A fitted model's guesses for known or invented materials (not calculations)

single-layer Bi$_2$Te$_3$/TiS$_2$ interface | ML-r2SCAN+rVV10 | unrelaxed work of separation 0.26 J/m²
In0.4375Ga0.5625As/InAs0.1875P0.8125 on GaAs(001) | ML-HSE06 with spin–orbit coupling (remark: this method failed a lab check) | electron barrier from the first layer into the second 0.11 eV
C15H16N2O3S (P41212) | ML-r2SCAN+rVV10 | formation energy -0.17 eV/atom
a-La$_{0.7}$Hf$_{0.3}$O$_{1.65}$/GaP | ML-r2SCAN with hybrid band edges (remark: a learned potential made the glass; this method failed a lab check) | electron barrier 1.43 eV
6H-Ba$_4$Ta$_2$O$_9$ (P6$_3$/m), F$_{\mathrm{O}}$ center | ML-HSE06 (remark: further charges may be stable) | transition level above valence band (+1/0) 4.69 eV
monoclinic molybdenyl nitrate (P2$_1$/c) | ML-HSE06 | electronic permittivity 2.69
tetragonal Ag$_6$MoSbS$_8$ (P$\bar{4}$2m), Va$_{\mathrm{Ag}}^{×}$ center, Ag-rich chemical potentials | ML-r2SCAN+rVV10 | formation energy 0.67 eV
amorphous In-Zn-Ga-O (cation ratio In:Zn:Ga = 53:25:22) | ML-r2SCAN+rVV10 (remark: a learned potential made the glass) | formation energy -1.77 eV/atom
a-Ta$_{0.6}$Nb$_{0.4}$O$_{2.2}$/GaN | ML-r2SCAN with hybrid band edges (remark: a learned potential made the glass; this method failed a lab check) | electron barrier 0.93 eV
single-layer SnSe/RhTe$_2$ interface | ML-r2SCAN+rVV10 | unrelaxed work of separation 0.43 J/m²
triclinic NaPrP$_8$ (P$\bar{1}$) | ML-r2SCAN | shear modulus 24.5 GPa
tetragonal CsAgCl$_2$ | ML-r2SCAN+rVV10 | predicted band gap 2.73 eV
VIn2S3Cl (Cc) | ML-HSE06 | predicted band gap 1.24 eV
orthorhombic lithium zinc niobate (Imma), Va$_{\mathrm{Nb}}^{×}$ center, Nb-rich chemical potentials | ML-r2SCAN | formation energy 14.04 eV
GaAl3P4 (P-43m), neutral Al vacancy, Al-rich | ML-r2SCAN | formation energy 5.45 eV
trigonal K$_3$LiMo$_2$O$_8$(01$\bar{1}$3) slab (P$\bar{3}$m1) | ML-r2SCAN | surface energy 0.30 J/m2